## CsNa2NbSe4 (space group I-42m)
ML-r2SCAN+rVV10 results
hole eff. mass: 1.86 m₀

## CdGeS<sub>4</sub>Si<sub>4</sub>SrTe<sub>6</sub> (space group #14)
ML-r2SCAN+rVV10 results
hole eff. mass: 1.52 m₀